compound & space group & system & theory & remark & result \\
\hline
SrLi$_2$Mg$_7$Sb$_6$ & Pc & - & ML-DFT-r2SCAN & - & shear modulus 23.9 GPa \\
Ca$_7$Ti$_2$SnCl$_{24}$ & R$\bar{3}$m & - & ML-r2SCAN+rVV10 & - & mean electron mass 18.0 m_e \\
melt-quenched amorphous Hf$_{20.3}$La$_{14.5}$Zr$_{3.4}$O$_{46.9}$N$_{14.8}$ & - & - & ML-r2SCAN+rVV10 & a learned potential made the glass & Young's modulus 113 GPa \\
AlSiP & P3m1 & - & ML-DFT-r2SCAN & - & electronic permittivity 9.0 \\
triclinic W5TcGa12 & P1 & (001) facet & ML-RPBE & - & adsorption energy of OH by RPBE -0.13 eV \\
Ni$_3$Sn$_4$/AlSb (110) Schottky contact & - & - & ML-DFT-r2SCAN & - & interface energy 0.72 J/m² \\
a-FeAl (atomic ratio Fe:Al = 84:16) & - & - & ML-DFT-r2SCAN & a learned potential made the glass; the modulus is about 15% above a fully relaxed glass's & Young's modulus 143 GPa \\
MoW$_7$ & P4/mmm & (113) surface & ML-DFT-r2SCAN & - & surface energy 3.66 J/m2 \\